Estimates from a network trained on simulations:

With ML-r2SCAN, we obtain for MgPd5Al (P4/mmm) a Drude plasma frequency of 5.39 eV.
With ML-r2SCAN, we obtain for monoclinic Sn<sub>2</sub>Al<sub>8</sub>Ta<sub>2</sub>S<sub>9</sub> (C2/m) an enthalpy of formation of -0.87 eV per atom.
Calculations on tetragonal Al<sub>10</sub>Mg<sub>7</sub> (I4/mmm) with ML-r2SCAN yield an estimated E<sub>gap</sub> of 0.00 eV.
Calculations on the silver(110)/magnesium bismuthate (110) interface with ML-r2SCAN+rVV10 with HSE06 band edges (remark: this method failed a lab check) yield an electron injection barrier of -0.82 eV.
Calculations on the aluminum nitride (11-20)/Ag<sub>5</sub>SbS<sub>4</sub>(110) interface with ML-r2SCAN+rVV10 with HSE06 band edges yield a VBM of AlN relative to Ag<sub>5</sub>SbS<sub>4</sub> of -1.27 eV.
Calculations on amorphous Zn77Sb10Ga7Sn6 oxide with ML-r2SCAN+rVV10 (remark: a learned potential made the glass) yield a mass density ρ<sub>m</sub> of 5.79 g/cm3.
Calculations on interstitial Nd in Nd4Al2O9 (P21/c) with ML-DD-RSH-CAM (remark: further charges may be stable; 4f levels left out) yield a (0/1−) acceptor level above the valence band of 6.52 eV.
With ML-HSE06 + SOC, we obtain for GaAs0.5625Sb0.4375/In0.375Ga0.625As on GaAs(001) (remark: this method failed a lab check) a CBM of In<sub>0.375</sub>Ga<sub>0.625</sub>As relative to GaAs<sub>0.5625</sub>Sb<sub>0.4375</sub> of -0.48 eV.